formula; space group; functional; result
SnGeTeSe; Pmn2₁, #31; ML-r²SCAN+rVV10; mh* 0.296 mₑ
Na₉Al₃Zn₂H₂₂; P1̄, #2; ML-DFT-r2SCAN; mh* 2.75 mₑ
MgSiAs2; I-42d; ML-HSE06 with spin-orbit coupling where it matters, averaged at 300 K, over all directions; avg. mh* at the HSE06 level 0.39 mₑ
Ra₂Ca₂Bi₂S; I4/mmm, #139; ML-r²SCAN+rVV10; mh* 0.41 mₑ
Zn₂Ga₂S₅; C2, #5; ML-DFT-r2SCAN; mh* 1.02 mₑ
VTaO₄; I4₁md, #109; ML-r²SCAN+U; mh* 4.9 mₑ
Rb₂SiOS₂; C2/m, #12; ML-r²SCAN+rVV10; mh* 4.4 mₑ
LiYCl4; P2/c; ML-r²SCAN+rVV10; mh* 2.59 mₑ
NiC2N2H4S4; P21/c; ML-r²SCAN+rVV10; mh* 3.8 mₑ
LaY₂Ag₃F₁₂; P6̄, #174; ML-DFT-r2SCAN; mh* 24.5 mₑ
Ag₂CdSiS₄; I4̄, #82; ML-r²SCAN+rVV10; mh* 1.41 mₑ
W₅H₈N₂O₂; Pnma, #62; ML-r²SCAN+rVV10; mh* 1.63 mₑ
La₃Sc₂Al₃O₁₂; Ia3̄d, #230; ML-DFT-r2SCAN; mh* 3.6 mₑ
B2O2S; Cm; ML-r²SCAN+rVV10; mh* 1.53 mₑ
AuIn2F6; P-1; ML-r²SCAN+U; mh* 3.3 mₑ
Mg₂Sn₃O₈; P1̄, #2; ML-r²SCAN+rVV10, averaged at 300 K; average hole effective mass 4.9 mₑ
C₁₁H₈IN₃O₂; P1̄, #2; ML-r²SCAN+rVV10; mh* 6.1 mₑ
monoclinic fergusonite-type HoNbO₄; -; ML-DFT-r2SCAN; mh* 2.14 mₑ
CsBiHgBr₆; P312, #149; ML-r²SCAN+rVV10; mh* 10.0 mₑ
TlCoNbS3; P21/m; ML-DFT-r2SCAN; mh* 2.78 mₑ
CsMn₃O₆; C2/m, #12; ML-r²SCAN+U; mh* 4.7 mₑ
C30H28Br2O4Se4; P1; ML-r²SCAN+rVV10; mh* 6.4 mₑ
Tl₆Ti₂O₇; P1̄, #2; ML-r²SCAN+rVV10, averaged at 300 K; average hole effective mass 1.50 mₑ
Tl₃NbS₄; I4̄3m, #217; ML-r²SCAN+rVV10; mh* 1.06 mₑ
NaBa₄B₃N₆; Im3̄m, #229; ML-DFT-r2SCAN; mh* 1.08 mₑ
SrCu2GeSeS3; P1; ML-DFT-r2SCAN; mh* 0.82 mₑ
C₁₆H₁₆BaO₅S; Cmc2₁, #36; ML-r²SCAN+rVV10; mh* 8.0 mₑ
SrCaZrO₄; I4mm, #107; ML-DFT-r2SCAN; mh* 2.00 mₑ
MnRhTaO6; P42nm; ML-r²SCAN+U; mh* 3.8 mₑ
ordered Na₀.₆K₀.₄I; R3̄m, #166; ML-r²SCAN+rVV10; mh* 2.05 mₑ
Rb₇InTe₄; R3̄m, #166; ML-r²SCAN+rVV10; mh* 10.1 mₑ
Zn₂SnAs₂HI; P4̄m2, #115; ML-r²SCAN+rVV10; mh* 0.40 mₑ